Estimated by a model fitted to DFT

We ran ML-predicted r²SCAN+rVV10 on F-43m LiZnN(110) on Fm-3m LuN(100) and found that its ideal work of separation is 1.99 J/m2.
When the β′-NbRu (111)/cubic Mg2Ge (110) interface is calculated with ML-predicted r²SCAN+rVV10 (remark: this method failed a lab check: work of separation), the ideal work of separation is 2.97 J/m2.
We ran ML-predicted r²SCAN+rVV10 on P6222 NbGe2(10-10) on P-421m AgYTe2(100) (remark: this method failed a lab check: work of separation) and found that its ideal work of separation is 1.12 J/m2.
We ran ML-predicted r²SCAN+rVV10 on the tetragonal MnF2 (100)/tetragonal AlInAs2 (100) [zincblende (110)] interface and found that its ideal work of separation is 0.95 J/m2.
When the hexagonal Pd2Si (11-21)/cubic MgAu (110) interface is calculated with ML-predicted r²SCAN+rVV10, the ideal work of separation is 2.35 J/m2.
When the MAX-phase Ti2GaN (0001)/cubic Ar (110) interface is calculated with ML-predicted r²SCAN+rVV10 (remark: this method failed a lab check: work of separation), the ideal work of separation is 0.17 J/m2.
When the tetragonal Hf3Te2 (001)/orthorhombic Al2TiO5 (010) interface is calculated with ML-predicted r²SCAN+rVV10 (remark: this method failed a lab check: work of separation), the ideal work of separation is 0.41 J/m2.
When the fcc Pt (110)/fcc Pd (111) interface is calculated with ML-predicted r²SCAN+rVV10, the ideal work of separation is 3.62 J/m2.
When the rock-salt InTe (100)/tetragonal CdSiAs2 (101) interface is calculated with ML-predicted r²SCAN+rVV10 (remark: this method failed a lab check: work of separation), the ideal work of separation is 0.33 J/m2.
We ran ML-predicted r²SCAN+rVV10 on the tetragonal BaNb7O9 (001)/tetragonal CuAl2 (110) interface and found that its ideal work of separation is 1.28 J/m2.
When the cubic YPt3 (110)/hexagonal ScB2 (11-20) interface is calculated with ML-predicted r²SCAN+rVV10, the ideal work of separation is 4.92 J/m2.
We ran ML-predicted r²SCAN+rVV10 on Au(111) on MgAl2O4(001) (spinel structure) (remark: this method failed a lab check: a work of adhesion's change between two substrates) and found that its ideal work of separation is 0.72 J/m2.
When the tetragonal TiSb2 (112)/hexagonal Ru (10-11) interface is calculated with ML-predicted r²SCAN+rVV10, the ideal work of separation is 3.68 J/m2.
When Fm-3m CaS(100) on C2/m Y2Si2O7(110) is calculated with ML-predicted r²SCAN+rVV10, the ideal work of separation is 0.82 J/m2.
When the tetragonal MnGa (001)/rhombohedral RbHoSe2 (11-20) interface is calculated with ML-predicted r²SCAN+rVV10 (remark: this method failed a lab check: work of separation), the ideal work of separation is 1.39 J/m2.
We ran ML-predicted r²SCAN+rVV10 on the rock-salt GdSb (100)/tetragonal TaP (103) interface and found that its ideal work of separation is 1.59 J/m2.
We ran ML-predicted r²SCAN+rVV10 on the hexagonal Pt2B (10-10)/hexagonal MoC (11-20) interface and found that its ideal work of separation is 4.49 J/m2.
We ran ML-predicted r²SCAN+rVV10 on P21/m Ir4Si5(001) on Pm-3m LaPb3(100) and found that its ideal work of separation is 2.04 J/m2.
We ran ML-predicted r²SCAN+rVV10 on the cubic AuZn (100)/cubic GaN (100) interface (remark: this method failed a lab check: work of separation) and found that its ideal work of separation is 3.28 J/m2.
When Re(0001) on SiO2(111) (α-cristobalite structure) is calculated with ML-predicted r²SCAN+rVV10 (remark: this method failed a lab check: a work of adhesion's change between two substrates), the ideal work of separation is 1 J/m2.
We ran ML-predicted r²SCAN+rVV10 on the trigonal SrMg2N2 (0001)/rhombohedral RbTbSe2 (0001) interface and found that its ideal work of separation is 0.24 J/m2.
When the zinc-blende BeTe (111)B/rhombohedral CdCl2 (0001) interface is calculated with ML-predicted r²SCAN+rVV10, the ideal work of separation is 0.11 J/m2.
When NbSi2 (11−21) (C40 type) with a Be (0001) overlayer is calculated with ML-predicted r²SCAN+rVV10 (remark: this method has passed no lab check, and failed one on pairs that react), the ideal work of separation is 2.91 J/m2.
When the tetragonal Sr2Nb5O9 (001)/trigonal ThCu2P2 (0001) interface is calculated with ML-predicted r²SCAN+rVV10 (remark: this method failed a lab check: work of separation), the ideal work of separation is 1.27 J/m2.
We ran ML-predicted r²SCAN+rVV10 on Al2SiO5 (001) (andalusite type) with a Ce (001) overlayer (remark: this method failed a lab check: a work of adhesion's change between two substrates) and found that its ideal work of separation is 2.06 J/m2.
We ran ML-predicted r²SCAN+rVV10 on R-3m RbHoSe2(10-14) on P-421m BaTe3(100) and found that its ideal work of separation is 0.4 J/m2.
When the cubic ScPtSb (110)/rhombohedral LaAlO3 (10-14) interface is calculated with ML-predicted r²SCAN+rVV10, the ideal work of separation is 1.26 J/m2.
When MoN (10−11) (δ-MoN type) with an Ag (001) overlayer is calculated with ML-predicted r²SCAN+rVV10 (remark: this method has passed no lab check, and failed one on pairs that react), the ideal work of separation is 2.08 J/m2.
When the cuprite Cu2O (111)/orthorhombic ScAlN2 (100) [wurtzite (11-20)] interface is calculated with ML-predicted r²SCAN+rVV10, the ideal work of separation is 1.83 J/m2.
When Pm-3m TbZn(110) on R-3m RbDyO2(0001) is calculated with ML-predicted r²SCAN+rVV10 (remark: this method failed a lab check: work of separation), the ideal work of separation is 0.33 J/m2.
When the cubic LaZn (111)/rhombohedral RbLuS2 (0001) interface is calculated with ML-predicted r²SCAN+rVV10 (remark: this method failed a lab check: work of separation), the ideal work of separation is 0.22 J/m2.
We ran ML-predicted r²SCAN+rVV10 on the tetragonal Cr5B3 (101)/orthorhombic PtGe (001) interface and found that its ideal work of separation is 3.72 J/m2.